CrAlSi (space group Fdd2) | ML-DFT (r2SCAN) | shear modulus G 114 GPa
RuO₂(110)/1L-WSe₂ junction | ML-r²SCAN+rVV10 with HSE06 band edges (remark: this method failed a lab check) | n-type SBH 1.63 eV
Ti₇ScN₈ (space group Fm3̄m) | ML-DFT (r2SCAN) | electrical resistivity at 300 K 20.1 micro-ohm cm
MnPtCu (space group P6₃/mmc) | ML-DFT (PBEsol) | electrical resistivity at 300 K 9.1 micro-ohm cm